{"compound": "Sc3U3In9WN20", "space_group": "P-1", "method": "ML-r2SCAN", "hole mass (along c) [m_e]": 2.91}
{"compound": "Ba2Cl5Rb", "space_group": "Immm", "method": "ML-r2SCAN+rVV10", "hole mass (along c) [m_e]": 9.2}
{"compound": "AlCu2FeSe4", "space_group": "I-42m", "method": "ML-r2SCAN", "hole mass (along c) [m_e]": 1.43}
{"compound": "Br2Ca2FH", "space_group": "P-4m2", "method": "ML-r2SCAN", "hole mass (along c) [m_e]": 2.32}
{"compound": "OSeTl2", "space_group": "Fmmm", "method": "ML-r2SCAN+rVV10", "hole mass (along c) [m_e]": 0.75}
{"compound": "Sn3Ge5S12", "space_group": "I222", "method": "ML-r2SCAN", "hole mass (along c) [m_e]": 2.49}
{"compound": "GaLa3P4", "space_group": "R3m", "method": "ML-r2SCAN+rVV10", "hole mass (along c) [m_e]": 1.07}
{"compound": "Ca8AsPS2N2", "space_group": "P-1", "method": "ML-r2SCAN+rVV10", "hole mass (along c) [m_e]": 0.96}